Formula; Symmetry; Functional; Hole mass [m_e]
Na₃BP₂O₈; C2/c, no. 15; ML-r2SCAN; 11
LaYF6; P42/m; ML-r2SCAN; 5